Estimated by a model fitted to DFT

Crystal	Method	Work per unit area to separate the interface into two free surfaces [J/m²]
P6/mmm AlB2(10-12) with a Pnma TiB(101) overlayer	estimated r2SCAN+rVV10	4
P4/mmm TiAl(101) on Pnnm Ti2Se(100)	estimated r2SCAN+rVV10	2.9
Cmcm YGe(010) with a Cmcm Nb2B3(010) overlayer	estimated r2SCAN+rVV10	3
Fm-3m Co2MnSi(111) on Fm-3m Ca(100)	estimated r2SCAN+rVV10	2.8